Crystal & Space group & Method & Result \\
\hline
tetragonal NbSc₄N₄(001) surface & I4/m & an ML model of the study of adsorption in HSE06 (starting from r2SCAN's structures) & hybrid-DFT (HSE06) adsorption energy for *O -2.72 eV \\
K3NaV4MoO15 & P-1 & ML-DFT (r2SCAN) & electronic part of the relative permittivity at the r²SCAN level 3.23 \\
Ba2SrTa24O36 & Pm & ML-DFT (r2SCAN) & predicted E_gap 0.10 eV \\
monoclinic Np₃CdRb₂O₁₂ & C2/c & ML-DFT (r2SCAN) & E_form -2.57 eV atom⁻¹ \\